Machine-learning estimates, not calculations

surrogate HSE06 hybrid DFT predicts that a Be interstitial defect adjacent to a Hf vacancy (Be_i–V_Hf) in ferroelectric orthorhombic HfO2 has an association energy (energy released on pairing) for (V_Hf–Be_i)^{×} from V_Hf′′ + Be_i^{••} of 2.97 eV.
surrogate HSE06 hybrid DFT gives Au on Si's site next to Zn on Si's site in 4H-SiC [P63mc] (remark: shallow levels aren't counted) a (2-/-) charge transition level above the VBM of 1.2 eV.
ML-predicted HSE06 hybrid DFT gives a Se interstitial adjacent to B incorporated on the W sublattice (Se_i–B_W) in 2H-Se2W [P6_3/mmc] an association energy (energy released on pairing) for (B_W–Se_i)^{×} from B_W^{×} + Se_i^{×} of 0.62 eV.
ML-HSE06 hybrid DFT predicts that Sb migration by the interstitial mechanism in Si3N4 [P63/m] (β-phase, charge +1) has a migration barrier of 0.11 eV.
ML-predicted HSE06 hybrid DFT predicts that a Cu interstitial defect adjacent to Ge incorporated on the Al sublattice (Cu_i–Ge_Al) in sapphire (Al2O3) has an association energy (energy released on pairing) for (Ge_Al–Cu_i)^{×} from Ge_Al′ + Cu_i^{•} of 1.21 eV.
surrogate HSE06 hybrid DFT gives Ta incorporated on the Zn sublattice adjacent to As incorporated on the Zn sublattice (Ta_Zn–As_Zn) in sphalerite (SZn) an association energy (energy released on pairing) for (As_Zn–Ta_Zn)^{×} from As_Zn′ + Ta_Zn^{•} of 0.85 eV.
estimated HSE06 hybrid DFT gives B on Sn's site next to C on O's site in rutile SnO2 [P42/mnm] an association energy (energy released on pairing) for (B_Sn–C_O)^{•••} from B_Sn′ + C_O^{••••} of 4.26 eV.
ML-HSE06 hybrid DFT gives S on O's site next to interstitial Be in HfZrO4 [Pc] (an ordered alloy) an association energy (energy released on pairing) for (S_O–Be_i)′′ from S_O^{×} + Be_i′′ of 0.67 eV.
surrogate HSE06 hybrid DFT gives Zr incorporated on the Ga sublattice adjacent to Te incorporated on the O sublattice (Zr_Ga–Te_O) in monoclinic Ga2O3 an association energy (energy released on pairing) for (Te_O–Zr_Ga)^{•} from Te_O^{×} + Zr_Ga^{•} of -0.23 eV.
ML-estimated HSE06 hybrid DFT gives a vanadium interstitial defect adjacent to a Co interstitial defect in diamond cubic Si [Fd-3m] an association energy (energy released on pairing) for (Co_i–vanadium_i)^{••} from Co_i^{•} + vanadium_i^{•} of 0.06 eV.
ML-HSE06 hybrid DFT predicts that a vacancy of O next to interstitial Li in alpha-quartz SiO2 [P3221] (remark: shallow levels aren't counted) has a (-/0) charge transition level above the VBM of 6.63 eV.
ML-HSE06 hybrid DFT gives Cr_i diffusion in tetragonal OSn (+3 charge state) a migration barrier of 1.07 eV.
ML-estimated HSE06 hybrid DFT predicts that a C interstitial defect adjacent to Si incorporated on the Zr sublattice (C_i–Si_Zr) in monoclinic O2Zr (remark: shallow levels aren't counted) has a (0/+) charge transition level above the VBM of 3.2 eV.
ML-predicted HSE06 hybrid DFT gives Sr incorporated on the Cd sublattice adjacent to As incorporated on the Te sublattice (Sr_Cd–As_Te) in zinc-blende CdTe [F-43m] an association energy (energy released on pairing) for neutral pair from neutral constituents of 0.31 eV.
ML-r2SCAN meta-GGA predicts that Sr_i diffusion in wurtzite OZn (+2 charge state) has a migration barrier of 0.7 eV.
ML-HSE06 hybrid DFT gives a Cr interstitial defect adjacent to a substitutional P atom (Cr_i–P_Ge) in diamond-cubic Ge [Fd-3m] an association energy (energy released on pairing) for (P_Ge–Cr_i)^{•} from P_Ge^{•} + Cr_i^{×} of 0.27 eV.
surrogate HSE06 hybrid DFT gives Zn incorporated on the Al sublattice adjacent to As incorporated on the N sublattice (Zn_Al–As_N) in wurtzite AlN [P6_3mc] (remark: shallow levels aren't counted) a (2+/3+) charge transition level above the VBM of 0.55 eV.
ML-HSE06 hybrid DFT gives C migration by the interstitial mechanism in Si2N2O [Cmc21] (orthorhombic, charge +2) a migration barrier of 1.47 eV.
ML-estimated HSE06 hybrid DFT predicts that a Cu interstitial defect adjacent to Sc incorporated on the Ti sublattice (Cu_i–Sc_Ti) in anatase O2Ti (remark: shallow levels aren't counted) has a (+/2+) charge transition level below the CBM of 2.87 eV.
ML-estimated r2SCAN meta-GGA gives the W–vacancy pair moving on the Sc sublattice in bixbyite O3Sc2 (neutral) a migration barrier of 3.27 eV.
estimated r2SCAN meta-GGA gives Y migration by the vacancy mechanism in MgO [Fm-3m] (rock-salt, on Mg's site, paired with a vacancy of Mg, charge -1) a migration barrier of 2.8 eV.
surrogate HSE06 hybrid DFT predicts that interstitial H next to interstitial Mn in 2H-WS2 [P63/mmc] has an association energy (energy released on pairing) for (H_i–Mn_i)^{•} from H_i^{×} + Mn_i^{•} of 1.56 eV.
surrogate HSE06 hybrid DFT predicts that a H interstitial defect adjacent to a C interstitial defect (H_i–C_i) in hafnon (HfO4Si) has an association energy (energy released on pairing) for (C_i–H_i)^{•••••} from C_i^{••••} + H_i^{•} of -1.31 eV.
estimated HSE06 hybrid DFT predicts that Cd incorporated on the Ga sublattice adjacent to Be incorporated on the Ga sublattice (Cd_Ga–Be_Ga) in 3C-GaP has an association energy (energy released on pairing) for neutral pair from neutral constituents of -0.29 eV.